Approximate values: calculated results with some random noise added.

In the approximate HSE06 description of InAs on (001) GaSb with Cd substitution for Ga at the interface (areal density 1.33 × 10¹⁴ cm⁻²), the segregation energy from bulk GaSb is about -0.1 eV.
If you need the charge-state transition level (3+/2+) referenced to the VBM for a tin–indium defect pair (Sn$_{\mathrm{Zn}}$–In$_{\mathrm{Zn}}$) in wurtzite ZnO (P6$_3$mc), approximate HSE06 gives 1.89 eV.
What does approximate r²SCAN give for the migration energy along [0 1 0] of Zr$_{\mathrm{i}}$ diffusion in orthorhombic YF$_3$ (doubly positive, unpaired electrons: 2) (remark: If the spin changes on the way, to 0 unpaired electrons, the barrier in r2SCAN could be as low as 1.15 eV, or lower if opposite spins part; If the spin changes on the way, to 0 unpaired electrons, the barrier in HSE06 could be as low as 1.09 eV, or lower if opposite spins part)? about 1.44 eV.
Approximate r²SCAN puts the three-dimensional diffusion barrier (upper limit) for Ge migration by the vacancy mechanism in La2O3 (P-3m1, hexagonal, on La's site, paired with a vacancy of La, charge -2) (remark: The lowest form's or the saddle's largest moves, in the smaller cell and then in HSE06, add up to over 0.8 Å, so HSE06's value is less sure) at about 3.2 eV.
Method: approximate r²SCAN; property: segregation energy from bulk Si; structure: sulfur occupying Ge or Si lattice sites at the interface of germanium on (001)-oriented silicon (areal density 0.84 × 10¹⁴ cm⁻²); value: about 0.0 eV.
Evaluating the VBO (WSe$_2$ relative to KNO$_3$) for the WSe$_2$(0001)/KNO$_3$(11$\bar{2}$0) interface with approximate r2SCAN+rVV10 with HSE06 band edges gives 2.68 eV.
